Approximate values from a learned model for known or invented materials (not first-principles results)

melt-quenched amorphous Ge$_{0.44}$Hf$_{0.36}$Al$_{0.16}$W$_{0.04}$O$_{1.96}$ by ML-r2SCAN+rVV10 (remark: a learned potential made the glass) => volumetric mass density 6.0 g/cm3
melt-quenched amorphous La$_{0.55}$Hf$_{0.41}$Zr$_{0.04}$O$_{1.725}$ by ML-r2SCAN+rVV10 (remark: a learned potential made the glass) => volumetric mass density 7.4 g/cm3
amorphous Si60Ca40 oxynitride with 47% N by ML-r2SCAN+rVV10 (remark: a learned potential made the glass) => volumetric mass density 2.9 g/cm3
amorphous In24Se76 by ML-r2SCAN+rVV10 (remark: a learned potential made the glass) => volumetric mass density 5.0 g/cm3
amorphous Sb33Y23Te44 by ML-r2SCAN+rVV10 (remark: a learned potential made the glass) => volumetric mass density 5.7 g/cm3
amorphous Lu57Ni43 oxide by ML-r2SCAN+rVV10 (remark: a learned potential made the glass) => volumetric mass density 8.5 g/cm3
melt-quenched amorphous Zr$_{0.5}$Hf$_{0.32}$Si$_{0.18}$O$_2$ by ML-r2SCAN+rVV10 (remark: a learned potential made the glass) => volumetric mass density 6.2 g/cm3
amorphous Zn48In41Sn11 oxide by ML-r2SCAN+rVV10 (remark: a learned potential made the glass) => volumetric mass density 6.4 g/cm3
amorphous Hf19Se51Te30 by ML-r2SCAN+rVV10 (remark: a learned potential made the glass) => volumetric mass density 6.2 g/cm3
melt-quenched amorphous Si$_{0.74}$La$_{0.26}$O$_{1.87}$ by ML-r2SCAN+rVV10 (remark: a learned potential made the glass) => volumetric mass density 3.5 g/cm3
amorphous Nb41Sn36In14Ca9 oxide by ML-r2SCAN+rVV10 (remark: a learned potential made the glass) => volumetric mass density 5.5 g/cm3
melt-quenched amorphous SiAlYO$_x$N$_y$ (Si:Al:Y = 48:35:17, O:N = 78:22) by ML-r2SCAN+rVV10 (remark: a learned potential made the glass) => volumetric mass density 3.3 g/cm3